## triclinic ZrCl3 (space group No. 2)
ML-r2SCAN+U+rVV10 results
CBM effective mass: 4.3 m0

## interface between CoAl(110) and Li2CO3(001)
ML-r2SCAN+rVV10 results
remark: this method failed a lab check
interface separation energy: 0.33 J/m2

## glassy HfTiZrAlOx (Hf:Ti:Zr:Al = 63:25:6:6)
ML-r2SCAN results
remark: a learned potential made the glass
ε_s: 20.9

## glassy Hf-Sr-Nb-O-N (cation ratio Hf:Sr:Nb = 76:13:11, N/(N+O) = 0.5)
ML-r2SCAN with HSE06's shift results
remark: a learned potential made the glass; this method failed a lab check
estimated Tauc optical gap: 3.10 eV

## (010)-oriented orthorhombic Au2Pd6Sb surface (space group No. 65)
ML-RPBE results
RPBE ΔE_ads(*O): 2.49 eV

## trigonal Cs4Pa2Te5Au4 (space group No. 157)
ML-r2SCAN+rVV10 results
estimated energy gap: 0.43 eV

## orthorhombic Mg3Sc2 (space group No. 63)
ML-r2SCAN results
unscreened plasma frequency: 3.18 eV

## YInO3/Sr0.5Ba0.5HfO3 heterojunction, (001) orientation, at the in-plane lattice constant of LaSc0.25In0.75O3
an ML model of a dielectric-dependent hybrid + SOC results
remark: this method failed a lab check
valence band offset (YInO3 relative to Ba0.5Sr0.5HfO3): 0.56 eV